Output of a DFT surrogate for possibly hypothetical materials.

Compound & Symmetry & Theory & Phonon free energy at 200 K [meV/atom] \\
\hline
MgVF6 & R-3, #148 & ML-r2SCAN+U & 47 \\
ordered CaTe0.75S0.25 & R3m, #160 & ML-r2SCAN+rVV10 & -7 \\